Estimates, from a fitted model

Each compound, then its ML-estimated band gap [electron-volts]
CsPd3Cl7: 2.00
Ni2EuSbS6: 0.79
In2Ca3P4: 1.48
CuCl2O6: 3.32
HgErCsSe3: 2.47
ZnEuNa2Sb2: 0.71
K2AgH5C6O7: 3.14
KAs5S8: 2.18
Li2GeAs2: 1.09
BiCoAsO5 (P-1): 2.72
La1.96Y0.04O3: 5.46
Sb3P5S: 0.92
AgGa0.98Al0.02S2: 2.70
Ni3.2Co0.8Ta2O9: 3.06
Ti0.7Zr0.3O2: 3.46
K2Se4Te: 1.65